# Learned estimates of DFT results for known or invented materials

BaLiSc6Cu3Hg2Ge [P4mm]; ML-r²SCAN; R at λ = 450 nm 44 %
BaCeSb2 [P63/mmc, No. 194]; ML-r²SCAN; electron polaron coupling constant α 2.3
ordered Cd0.25Zn0.75Te [R3m, No. 160], Zn-on-Te antisite, growth conditions most conducive to defect formation; ML-r2SCAN+rVV10 with HSE06 band edges (remark: further charges may be stable); formation energy at the VBM for charge state +1 1.7 eV
Ba4GaNbO8 [Cmmm, No. 65]; ML-r2SCAN shifted to the HSE06 gap; absorption threshold for vertical transitions at α = 10 μm⁻¹ 5.1 eV